Q: What does ML-DFT-r2SCAN give for InLa2Rh2Si [No. 99]?
A: The formation energy with spin-orbit coupling is -0.86 eV/atom.